Estimates for ideal, clean interfaces

Crystal  Method  Remark  Result
Fm-3m BaSe(100) on Fm-3m NaI(110)  surrogate r2SCAN+rVV10  -  separation work 0.3 J/m2
face-centered cubic Pt(111)/trigonal Sb2Te(0001) junction  surrogate r2SCAN+rVV10  -  separation work 2.2 J/m2
antifluorite Ir2P(111)/cubic Mo3Ga(111) junction  surrogate r2SCAN+rVV10  -  separation work 5.1 J/m2
rhombohedral B6As(0001)/hexagonal LiO(0001) junction  surrogate r2SCAN+rVV10  -  separation work 5.5 J/m2
Fm-3m MnSe(100) on Pm-3m TlCl(100)  surrogate r2SCAN+rVV10  -  separation work 0.3 J/m2
Cmcm TlI(010) on Fm-3m Mg2Sn(110)  surrogate r2SCAN+rVV10  -  separation work 0.6 J/m2
full-Heusler Co2FeAl(111)/cubic BAs(111)A junction  surrogate r2SCAN+rVV10  this method failed a lab check: work of separation  separation work 3.9 J/m2
bcc Cs(110)/rhombohedral CuAlO2(01-12) junction  surrogate r2SCAN+rVV10  this method failed a lab check: work of separation  separation work 0.6 J/m2
Fd-3m YIr2(111) on P63/mmc Co(0001)  surrogate r2SCAN+rVV10  -  separation work 3.3 J/m2
body-centered cubic Li(100)/hexagonal Zr3Al3C5(0001) junction  surrogate r2SCAN+rVV10  -  separation work 1.8 J/m2
tetragonal ZrAl3(101)/body-centered cubic Mo(110) junction  surrogate r2SCAN+rVV10  -  separation work 4 J/m2
monoclinic Al2O3(100)/cubic BaO(100) junction  surrogate r2SCAN+rVV10  -  separation work 0.9 J/m2
tetragonal WB(001)/trigonal PtSe2(0001) junction  surrogate r2SCAN+rVV10  -  separation work 1.2 J/m2
B2 PrHg(100)/orthorhombic Sr2Nb2O7(010) junction  surrogate r2SCAN+rVV10  this method failed a lab check: work of separation  separation work 1.7 J/m2
Cu3Au-type HfIr3(100)/orthorhombic Ag2O3(010) junction  surrogate r2SCAN+rVV10  this method failed a lab check: work of separation  separation work 7.5 J/m2
inverse perovskite Ti3InN(111)/orthorhombic Nb2C(100) junction  surrogate r2SCAN+rVV10  -  separation work 3.7 J/m2
bct In(001)/face-centered cubic Al(111) junction  surrogate r2SCAN+rVV10  -  separation work 1.3 J/m2
Fm-3m ScAs(100) on Cmcm ZrGe2(001)  surrogate r2SCAN+rVV10  -  separation work 1.4 J/m2
tetragonal Co2B(110)/β-BiF3(010) junction  surrogate r2SCAN+rVV10  this method failed a lab check: work of separation  separation work 1.3 J/m2
tetragonal Ta2Si(211)/hexagonal Ti(10-10) junction  surrogate r2SCAN+rVV10  -  separation work 4.8 J/m2
trigonal Si3N4(10-10)/cubic PtP2(110) junction  surrogate r2SCAN+rVV10  -  separation work 1.9 J/m2
CoAl(110) deposited on HfO2(110) (polar orthorhombic hafnia structure)  surrogate r2SCAN+rVV10  this method failed a lab check: a work of adhesion's change between two substrates  ideal work of separation (W_sep) 1.8 J/m2
orthorhombic Ti9Se2(010)/B35 CoSn(0001) junction  surrogate r2SCAN+rVV10  -  separation work 3.1 J/m2
CsCl-type YbPd(111)/C54 RuAl2(001) junction  surrogate r2SCAN+rVV10  this method failed a lab check: work of separation  separation work 3.1 J/m2
Cmcm CaSO4(100) on F-43m HoNiSb(110)  surrogate r2SCAN+rVV10  -  separation work 0.9 J/m2
Fm-3m KF(100) on F-43m AlAs(100)  surrogate r2SCAN+rVV10  -  separation work 0.7 J/m2
monoclinic TaAs2(10-1)/body-centered cubic Nb(100) junction  surrogate r2SCAN+rVV10  -  separation work 3.4 J/m2
orthorhombic ScAlN2(100) [wurtzite (11-20)]/orthorhombic FeSe2(010) junction  surrogate r2SCAN+rVV10  -  separation work 0.7 J/m2
orthorhombic TiGe2(001)/hexagonal Ti2AlC(0001) junction  surrogate r2SCAN+rVV10  -  separation work 4.1 J/m2
Pna21 MgSiN2(010) on R-3m Sb2Te3(0001)  surrogate r2SCAN+rVV10  -  separation work 0.4 J/m2
Im-3m Nb(110) on Pnma PbBr2(001)  surrogate r2SCAN+rVV10  this method failed a lab check: work of separation  separation work 1.6 J/m2
L12 ScRh3(111)/tetragonal CuAl2(211) junction  surrogate r2SCAN+rVV10  -  separation work 4.1 J/m2